The numbers that follow are not calculations or measurements: all are machine-learned estimates of what the specified method would give. Some random noise has been added.

We consider Al_Ge–H_Si in zinc blende Si0.5Ge0.5 (F-43m, ordered arrangement of the alloy atoms), for which the ML-predicted HSE06 complex binding energy for neutral pair from neutral constituents (energy cost of separating the pair) is 1.1 eV.
Q: What is the ML-predicted HSE06 Eb for neutral pair from neutral constituents (positive means attraction) for the (Sn_Ge + Te_Ge) complex in α-Ge? A: 0.28 eV.
Our ML-predicted HSE06 estimate of the Eb (neutral pair from neutral constituents, isolated defects minus complex) for a defect pair of Cl in an interstitial position and Cr in an interstitial position in α-germanium is 0.1 eV.
Next is Br on Ge's site next to interstitial Co in diamond-cubic Ge (Fd-3m), where ML-predicted HSE06 puts the binding energy Eb (isolated defects minus complex) for neutral defects at about 1.5 eV.
The complex binding energy for neutral defects (isolated defects minus complex) for the W_Si-Pt_Si complex in zinc-blende SiGe (an ordered alloy), according to ML-predicted HSE06, is about 0.6 eV.
We report the ML-predicted HSE06 binding energy (positive if they attract) (between neutral defects) for a defect pair of a Cr dopant on a Ge site and a Ge vacancy (Cr_Ge–V_Ge) in zinc-blende SiGe (F4̄3m, ordered alloy structure) as 2.1 eV.
With ML-predicted HSE06, the interstitial trapping energy (energy before capture minus energy after, neutral charge states throughout) for the Pt_i defect trapped by a vacant site bordered by two N in substitutional positions in diamond-cubic germanium (Fd3̄m) is 3.2 eV.
Based on ML-predicted HSE06, the trapping energy (energy released when the neutral cluster binds one more neutral interstitial) for a single Co interstitial held at a single Sb2V defect in α-germanium is estimated at 3.15 eV.
For a gold–bismuth defect pair (Au_Ge–Bi_Ge) in diamond-cubic Ge (Fd-3m), the pair binding energy for neutral defects (positive means attraction) at the ML-predicted HSE06 level of theory is about 0.74 eV.
For the Cu-Ca pair (Cu(Ge)–Ca(Ge)) in diamond-cubic germanium, the ML-predicted HSE06 binding energy (positive if they attract) (between neutral defects) is about 1.95 eV.
For the Au-Cu pair (Au<sub>i</sub>–Cu<sub>Ge</sub>) in zinc-blende Si<sub>0.5</sub>Ge<sub>0.5</sub> (F-43m, an ordered alloy), we find the ML-predicted HSE06 binding energy (positive if they attract) (between neutral defects) to be about 0.97 eV.
For Ta at an interstitial site added to the N4V cluster in diamond cubic Si (Fd-3m, cubic), the interstitial trapping energy (energy before capture minus energy after, neutral charge states throughout) expected from ML-predicted HSE06 is 1.10 eV.
The pairing energy (positive if bound) for neutral defects obtained with ML-predicted HSE06 for the Zn_Ge–Ti_i pair in diamond-cubic Ge (Fd-3m) is 1.7 eV.
